Predictions of a model fitted to DFT for real and hypothetical materials:

Calculations on a two-layer SbI$_{3}$ slab with ML-r2SCAN+rVV10 (remark: this method failed a lab check) yield a separation work of 0.19 J/m².

With ML-HSE06 on a learned potential's paths, we obtain for Be diffusing interstitially in Be$_{4}$SeS$_{3}$ (P$\bar{4}$3m) (ion charge: 2, path: the easiest) an E$_{m}$ of 0.6 eV.

Calculations on a neutral O vacancy in SnON3 (P-3m1) (O-rich) with ML-DFT-r2SCAN yield a defect formation enthalpy ΔH$_{f}$ of 3.0 eV.

With ML-DFT-HSE06, we obtain for N at the S position (NS) in BaTeS$_{4}$ (Pbcn) (remark: further charges may be stable) an acceptor level (0/-) above E$_{v}$ of 1.0 eV.

With ML-r2SCAN+D3, we obtain for a-Te$_{0.62}$Sb$_{0.21}$Si$_{0.11}$S$_{0.06}$ (remark: a learned potential made the glass) a ΔE$_{f}$ of 0.0 eV atom⁻¹.

With ML-DFT-r2SCAN, we obtain for Ba$_{2}$Ca$_{2}$ZrGaOsRu(102) (P2$_{1}$/m) an energy of fluorine adsorption with the regularized-restored SCAN (r²SCAN) functional of -3.0 eV.

With ML-r2SCAN with HSE06 band edges, we obtain for the Ta$_{5}$B$_{6}$–β-Ga$_{2}$O$_{3}$ (100) interface (remark: this method failed a lab check) an n-type SBH of 0.4 eV.

With ML-r2SCAN+rVV10 with HSE06 band edges, we obtain for Bi$_{2}$Te$_{3}$ (0001) covered by Ni$_{3}$P (110) (remark: this method failed a lab check) an n-type SBH of -0.7 eV.

With ML-DFT-HSE06, we obtain for Ba2Ag2ZnO2S2 (Cmce) an ion-clamped dielectric constant of 5.3.

Calculations on Y$_{2}$CrO$_{6}$(42$\bar{1}$) (C2/c) with ML-r2SCAN+U yield a VBM depth below vacuum of 6.8 eV.

With ML-DFT-r2SCAN, we obtain for amorphous Sc41Ti34La25 oxide (remark: a learned potential made the glass) a predicted E$_{g}$ (with band tails) of 3.4 eV.

With ML-RPBE, we obtain for Ca$_{6}$CoZn$_{2}$(0001) (P3) an E$_{ads}$(H) from RPBE of -0.5 eV.

With ML-DFT-r2SCAN, we obtain for LaPd3In2 (Pnma) an unscreened plasma frequency of 3.0 eV.

Calculations on Ra$_{2}$LaFe$_{3}$O$_{8}$ (P4/mmm) with ML-r2SCAN+U yield a predicted band gap of 1.7 eV.

Calculations on Pb2Ta2O7 (Ima2) with ML-r2SCAN, quasi-harmonic to first order yield a r²SCAN orientation-averaged coefficient of linear thermal expansion at room temperature of 5 ×10⁻⁶ K⁻¹.

Calculations on Rb$_{2}$Mo(O$_{2}$)$_{4}$(100) (P2$_{1}$/c) with ML-DFT-r2SCAN yield a VBM depth below vacuum of 5.0 eV.

Calculations on a WNi/HfO$_{2}$ gate stack with ML-DFT-r2SCAN (remark: a learned potential made the glass) yield an ideal work of separation with unrelaxed surfaces of 2.4 J/m².

Calculations on Ti6Nb3Si13 (Pm-3m) with ML-r2SCAN+rVV10 yield a modulus of rigidity (G) of 113 GPa.

With ML-DFT-r2SCAN, we obtain for Y$_{3}$PtGa$_{5}$(11$\bar{2}$1) (P$\bar{6}$2m) an E$_{vac}$ − E$_{F}$ of 3.8 eV.

With ML-GW (G₀W₀@r2SCAN), we obtain for TaV$_{2}$MoO$_{6}$ (R3) a predicted band gap of 1.2 eV.

With ML-DFT-r2SCAN, we obtain for Ag$_{3}$Ga$_{2}$AlTe$_{6}$ (I$\bar{4}$) a m$_{h}$* of 0.5 mₑ.

With ML-r2SCAN+rVV10, we obtain for amorphous boron lutetium oxynitride (Lu/(B+Lu) = 0.24, N/(N+O) = 0.13) (remark: a learned potential made the glass) a density ρ of 4.2 g/cm³.

Calculations on BeGa$_{2}$S$_{4}$(110) (I$\bar{4}$2m) with ML-DFT-r2SCAN yield a surface energy σ of 0.6 J/m².

Calculations on tungsten in aluminum at 650 K with ML-DFT-r2SCAN yield a grain boundary segregation free energy of -0.4 eV.